Estimates, from a fitted model

BrLiSe5 (P21/c): ML-estimated energy gap = 1.7 eV
Co7Y2Te3: ML-estimated volume per atom = 16.4 Å³
CaIF: ML-estimated refraction index = 1.91
Ba3Na2Si6O16: ML-estimated energy gap = 5.8 eV
HgNi2Se3 (P-3m1): ML-estimated c-axis lattice constant = 6.7 Å
HoRu2B2C: ML-estimated elastic constant C11 = 360 GPa
AgAlSi2O6: ML-estimated θ_D = 400 kelvins
NbY2LiO6: ML-estimated shear modulus = 65 gigapascals